Estimated by a model fitted to DFT

* AlN, S-Mn pair (S_N–Mn_Al): ML-estimated HSE06 hybrid DFT Eb (Mn_Al⁻ + S_N⁺ → (Mn_Al–S_N)⁰, > 0 is attractive) 1.03 eV
* NiSi (space group Pnma), Cu migration by the vacancy mechanism, orthorhombic, on Si's site, paired with a vacancy of Si: ML-r2SCAN meta-GGA migration barrier 1.68 eV
* baddeleyite-type HfO₂, Te-Br pair (Te_O–Br_O): ML-estimated HSE06 hybrid DFT Eb (neutral pair from neutral constituents, > 0 is attractive) 0.77 eV
* bixbyite In₂O₃ (space group Ia3̄, No. 206), In-Be pair (Inᵢ–Be_In): ML-HSE06 hybrid DFT Eb (Be_In⁻ + Inᵢ³⁺ → (Be_In–Inᵢ)²⁺, > 0 is attractive) 3.28 eV
* GaAs, P-Ge pair (P_As–Ge_Ga): surrogate HSE06 hybrid DFT Eb (Ge_Ga⁺ + P_As⁰ → (Ge_Ga–P_As)⁺, > 0 is attractive) -0.02 eV
* rhombohedral LaAlO3 (space group R-3c), Li on Al's site next to N on O's site: ML-estimated HSE06 hybrid DFT (remark: shallow levels aren't counted) (2-/-) defect level above the top of the valence band 1.98 eV
* MgO (space group Fm-3m), vacancy of O next to a vacancy of O: estimated HSE06 hybrid DFT (remark: shallow levels aren't counted) (3+/4+) defect level above the top of the valence band 1.9 eV
* ZnO, interstitial Zr diffusion, q = +2: surrogate r2SCAN meta-GGA migration barrier 1.18 eV
* Ge, substitutional vanadium impurity complexed with a substitutional Cu impurity: ML-estimated HSE06 hybrid DFT Eb (Cu_Ge⁻ + vanadium_Ge⁺ → (Cu_Ge–vanadium_Ge)⁰, > 0 is attractive) 0.87 eV
* ZnTe, Cr-O pair (Crᵢ–O_Te): ML-HSE06 hybrid DFT (remark: shallow levels aren't counted) (+/2+) defect level above the top of the valence band 0.18 eV
* 4H-SiC, interstitial Ti diffusion, q = +3: surrogate HSE06 hybrid DFT migration barrier 2.45 eV
* monoclinic Ga₂O₃, Y-S pair (Y_Ga–S_O): ML-predicted HSE06 hybrid DFT Eb (S_O⁴⁺ + Y_Ga⁰ → (S_O–Y_Ga)⁴⁺, > 0 is attractive) 0.05 eV
* GaN, Cu-Hf pair (Cuᵢ–Hf_Ga): ML-predicted HSE06 hybrid DFT (remark: shallow levels aren't counted) (2+/3+) defect level above the top of the valence band 0.03 eV
* diamond (C), Ni-N pair (Niᵢ–N_C): ML-HSE06 hybrid DFT Eb (EF at the VBM, > 0 is attractive) -1.05 eV
* BN (space group F-43m), Co migration by the interstitial mechanism, zinc-blende, charge +2: estimated HSE06 hybrid DFT migration barrier 1.63 eV
* CdTe, Hf-F pair (Hf_Cd–F_Te): surrogate HSE06 hybrid DFT Eb (F_Te⁻ + Hf_Cd⁰ → (F_Te–Hf_Cd)⁻, > 0 is attractive) 1.09 eV
* InGaZnO4 (space group P2/m), Ga on Zn's site next to K on Ga's site, an ordered alloy: surrogate HSE06 hybrid DFT (remark: shallow levels aren't counted) (+/2+) defect level above the top of the valence band 0.09 eV
* HfZrO4 (space group Pc), As on Zr's site next to Ge on Hf's site, an ordered alloy: estimated HSE06 hybrid DFT Eb (As_Zr³⁻ + Ge_Hf²⁻ → (As_Zr–Ge_Hf)⁵⁻, > 0 is attractive) -0.27 eV
* alpha-quartz SiO₂ (space group P3₂21, No. 154), Be-As pair (Be_Si–As_Si): estimated HSE06 hybrid DFT (remark: shallow levels aren't counted) (0/+) defect level above the top of the valence band 1.06 eV
* α-quartz GeO₂, interstitial Pd diffusion, q = +1: ML-r2SCAN meta-GGA migration barrier 0.49 eV
* hexagonal La2O3 (space group P-3m1), Mg on La's site next to Zr on La's site: surrogate HSE06 hybrid DFT (remark: shallow levels aren't counted) (2-/0) defect level above the top of the valence band 4.88 eV
* alpha-BeO, Fe-Li pair (Feᵢ–Li_Be): ML-estimated HSE06 hybrid DFT Eb (Li_Be⁻ + Feᵢ³⁺ → (Li_Be–Feᵢ)²⁺, > 0 is attractive) 2.72 eV
* tetragonal HfSiO₄ (space group I4₁/amd, No. 141), Mn-Cl pair (Mnᵢ–Clᵢ): surrogate HSE06 hybrid DFT Eb (EF at the CBM, > 0 is attractive) -0.04 eV
* Si, Na-Mn pair (Naᵢ–Mnᵢ): ML-estimated HSE06 hybrid DFT Eb (Mnᵢ⁰ + Naᵢ⁺ + e⁻ → (Mnᵢ–Naᵢ)⁰, > 0 is attractive) 0.35 eV